| Crystal | Symmetry | Theory | Remark | Result |
|---|---|---|---|---|
| NiZr₄Sb₆O₂₄ | R3̄ | ML-DFT-r2SCAN | - | Young's modulus 232 GPa |
| Pt₂TmSb₂ | I4/mmm | ML-DFT-r2SCAN | - | mean interband ε2 from 800 to 2500 nm 33 |
| Ga₄PtAg₂Ge₃ | P4̄m2 | ML-DFT-r2SCAN | - | volume 19 Å³ per atom |
| FeLa₂Ba | Fm3̄m | ML-DFT-r2SCAN | - | spin polarisation at Fermi level -12 % |
| Cu₃MnAs₂ | P4/nmm | ML-DFT-r2SCAN | - | resistivity times mean free path 21 ×10⁻¹⁶ Ω m² |
| Ga₅Sc₃O₁₂ | Ia3̄d | ML-DFT-r2SCAN | - | Debye temperature of the mean phonon frequency 724 K |
| AuPd₄Ca₂Sb₃ | P4̄m2 | ML-DFT-r2SCAN | - | interband ε2 (0.5 eV) 61 |
| VCr2NiPt2Se14 | Pmm2 | ML-r2SCAN+rVV10 | - | formation energy with spin-orbit coupling -0.5 eV/atom |
| Ga₃Fe₅Ge₂Pd₁₀ | P4/mmm | ML-DFT-r2SCAN | - | resistivity times mean free path along best axis 14 ×10⁻¹⁶ Ω m² |
| In₂₂Sb₇As₈P₇ | I4̄2d | ML-DFT-HSE06 | - | reflectance below the gap 0.30 |
| UK₃O₄ | P2/c | ML-r2SCAN+U | - | distance to the next valence band of its spin 1.09 eV |
| a-Te₀.₃₈S₀.₃₇Si₀.₁₃Ge₀.₁₂ | - | ML-r2SCAN+rVV10 | a learned potential made the glass | mean bond length 2.40 Å |